These calculated values have been blurred a little, so none is exact

β-Ga2O3, defect pair of C replacing O and Zn replacing Ga; approximate hybrid DFT (HSE06); Eb (isolated defects minus complex) for neutral pair from neutral constituents 1.81 eV
m-HfO2, defect pair of Ca replacing Hf and Ta replacing Hf; approximate hybrid DFT (HSE06); Eb (isolated defects minus complex) for (Ca_Hf–Ta_Hf)[1-] from Ca_Hf[2-] + Ta_Hf[1+] 0.8 eV